# Machine-learning estimates for real and hypothetical materials

AuMgTm [P6̄2m]
functional: ML-r2SCAN meta-GGA
AU: 1.5

C₂SnTa₃ [P6₃/mmc]
functional: ML-r2SCAN meta-GGA
best-axis ρλ: 11 ×10⁻¹⁶ Ω m²

Mg₄Se₅Sr [Pmm2], at a temperature of 300 K
functional: ML-r²SCAN+rVV10
median mean free path of heat-carrying phonons: 11 nm

C6H6CdIrNO3 [P-1]
functional: ML-r²SCAN+rVV10
estimated rate of change of the minimum vertical gap with the natural logarithm of volume: 0.6 eV

BaCo₄O₇Sc [Cmc2₁]
functional: ML-r²SCAN+U
highest spin moment in any atom-centred sphere: 2.7 Bohr magnetons

Au₇Ca₅In₆Mg [P4̄m2]
functional: ML-r2SCAN meta-GGA
bare Drude plasma energy: 4.8 eV

Ag₂AuSn [I4̄m2]
functional: ML-r2SCAN meta-GGA
ε2^inter(1.25 eV): 36

Ca2HgP2 [Cmc21]
functional: ML-r2SCAN meta-GGA
birefringence: 0.09